Machine-learning estimates (not calculations):

formula, method, remark, electron injection barrier [eV]
Co2FeAl(110)/SnF3(110) contact, ML-r2SCAN+rVV10 with HSE06 band edges, this method failed a lab check, 1.51
β-W(100)/YCuO2(10-10) contact, ML-r2SCAN+rVV10 with HSE06 band edges, this method failed a lab check, 1.70